# Values estimated by a neural network for real and hypothetical materials (not simulated directly)

## Au3Cu6Pt3Y (Imm2)
ML-r²SCAN results
estimated band gap: 0.0 eV

## Au5S7 (P-3m1)
ML-r²SCAN results
estimated band gap: 0.0 eV

## NaBa7Ta16O48 (P-31m)
ML-r²SCAN results
estimated band gap: 0.0 eV

## Zn5Ni4As4 (P-43m)
ML-r²SCAN results
estimated band gap: 0.0 eV

## CaTi2SiGeF (P4)
ML-r2SCAN+rVV10 results
estimated band gap: 0.0 eV

## Ca2Ir3PdSb4 (P-4m2)
ML-r²SCAN results
estimated band gap: 0.0 eV

## AlZr2N (C2/m)
ML-r²SCAN results
estimated band gap: 0.0 eV

## PtTa2Ti2C3 (P6_3/mmc)
ML-r²SCAN results
estimated band gap: 0.0 eV

## Zn2SCl2 (P-3m1)
ML-r2SCAN+rVV10 results
estimated band gap: 3.1 eV

## RuAm2SO4 (C2)
ML-r²SCAN results
estimated band gap: 0.0 eV

## Ga3PdSr3 (C2/m)
ML-r²SCAN results
estimated band gap: 0.0 eV

## VAlRb4Br2O5 (P1)
ML-r2SCAN+rVV10 results
estimated band gap: 3.5 eV